# Machine-learning estimates for known or invented materials (not simulated directly)

crystal  space group  theory  static dielectric constant
monoclinic Mo3HfK2O12  C2/c, monoclinic  ML-r2SCANh  10.2